Machine-learning estimates, not calculations

compound, method, remark, work of separation [J/m²]
P6/mmm YCu5(0001) on top of I4/mmm TaNi2(110), ML-predicted r²SCAN+rVV10, -, 3.74
Cmmm Ta5B6(010) on F-43m AlAs(100), ML-predicted r²SCAN+rVV10, this method failed a lab check: work of separation, 1.91
I41/amd YSi2(001) on top of I4/mcm Ir3Si(001), ML-predicted r²SCAN+rVV10, -, 4.68
I4/mcm Ir3Si(101) on Pm-3m PrHg(100), ML-predicted r²SCAN+rVV10, -, 4.08
P6/mmm YCu5(0001) on Pbca PdSe2(001), ML-predicted r²SCAN+rVV10, this method failed a lab check: work of separation, 1.96
Pa-3 RuTe2(110) on Pm-3m Sr3BiN(110), ML-predicted r²SCAN+rVV10, -, 1.04
Pm-3m ErMg(100) on top of Cmcm ScSi(111), ML-predicted r²SCAN+rVV10, -, 2.3
Im-3m Nb(100) on top of Fm-3m CoSi2(111), ML-predicted r²SCAN+rVV10, -, 4.41
Cmcm YGe(001) on top of I41/a CaWO4(101), ML-predicted r²SCAN+rVV10, this method failed a lab check: work of separation, 0.95
Fm-3m Ag(100) on Pnma SrIn2O4(100), ML-predicted r²SCAN+rVV10, this method failed a lab check: work of separation, 1.51
P-3m1 Ho2O2Se(0001) on top of I4/mmm Bi2O2Se(112), ML-predicted r²SCAN+rVV10, -, 0.66
I-4 Cu2ZnSnS4(100) on top of Cmc21 K2Se3(010), ML-predicted r²SCAN+rVV10, -, 0.55
P63mc AlN(11-20) on top of F-43m BeTe(110), ML-predicted r²SCAN+rVV10, -, 0.75
P-4m2 AlGaAs2(100) [zincblende (110)] on top of Cmc21 SrBi2Ta2O9(100), ML-predicted r²SCAN+rVV10, -, 1.34
Pm-3m PdCu3(100) on I-43m Li3NbO4(100), ML-predicted r²SCAN+rVV10, this method failed a lab check: work of separation, 0.8
I4/mcm Co2B(101) on top of Pbca ZnSb(010), ML-predicted r²SCAN+rVV10, this method failed a lab check: work of separation, 2.35